# Estimates from a network trained on simulations for known or invented materials (not simulated directly)

Within ML-r2SCAN with hybrid band edges, the a-Zr0.8Y0.2O1.9/GaN insulator-semiconductor interface (remark: a learned potential made the glass; this method failed a lab check) is found to have a conduction-band offset ΔEc (Zr0.8Y0.2O1.9 relative to GaN) of 1.37 eV.